Machine-learning estimates, not calculations

compound	theory	remark	work of separation [J/m²]
Pnma BaCu2Se2(101) on R-3m Ge4As2Te7(0001)	estimated r2SCAN+rVV10	-	0.36
SrTl(100) (Pm-3m) deposited on MoS₂(0001) (P6₃/mmc)	estimated r2SCAN+rVV10	this method failed a lab check: work of separation	1.45
P63/mmc Ta2GaC(0001) on Fm-3m Cu(100)	estimated r2SCAN+rVV10	-	4.46
Rb₂HgO₂(001) (I4/mmm) deposited on Na₃OCl(100) (Pm-3m)	estimated r2SCAN+rVV10	-	0.38
Pt₂Ge₃(201) (Pnma) deposited on Sr₃GeO(010) (Pnma)	estimated r2SCAN+rVV10	this method failed a lab check: work of separation	1.54
Ni₃N(11-21) (P6₃22) deposited on PaAs(100) (Fm-3m)	estimated r2SCAN+rVV10	-	2.99
P63/mmc Pt2Si3(0001) on P21/c BaO2H2(001)	estimated r2SCAN+rVV10	this method failed a lab check: work of separation	1.19
NbB(001) (Cmcm) deposited on CaBr₂(110) (Pnnm)	estimated r2SCAN+rVV10	this method failed a lab check: work of separation	0.75
Ti₃Se₄(10-10) (P6₃/m) deposited on LaRh(010) (Cmcm)	estimated r2SCAN+rVV10	-	1.24
AuZn(110) (Pm-3m) deposited on Ru₄Si₃(001) (Pnma)	estimated r2SCAN+rVV10	-	2.87
BaTiO₃(100) (P4mm) deposited on Nd₂O₂Se(01-11) (P-3m1)	estimated r2SCAN+rVV10	-	1.55
P6/mmm YSi2(11-20) on R-3m KTbS2(0001)	estimated r2SCAN+rVV10	this method failed a lab check: work of separation	0.36